Estimates for ideal, clean interfaces

hexagonal Nb3S4(10-10) grown on orthorhombic CaH2(100) by surrogate r2SCAN+rVV10 (remark: this method failed a lab check: work of separation) => work per unit area to separate the interface into two free surfaces 1.45 J/m2